Task: estimate the ML-r²SCAN+rVV10 result for monolayer lead iodide on a gallium(010) electrode.
Answer: work of adhesion W_adh for rigid separation 0.22 J m-2